Estimates, from a fitted model

Columns: ML-estimated enthalpy of formation [eV/atom]; ML-estimated thermal conductivity λ [W/(cm K)]; ML-estimated volume per atom [Å^3]; ML-estimated θ_D [K]
Li2C2F4 | -2.1 0.0388 10.96 370
Zr0.9Sc0.1O1.9346 | -3.8 0.0342 11.48 572
Li2Ge | -0.35 0.152 15.51 412
NbAu12 | -0.01 0.398 16.86 153
EuOF | -3.8 0.0462 13.79 358
KGd2Si2AgO8 | -3.0 0.0158 13.57 387
AuSb | -0.05 0.270 23.3 151
Cs2SeI6 | -0.77 0.00416 42.6 103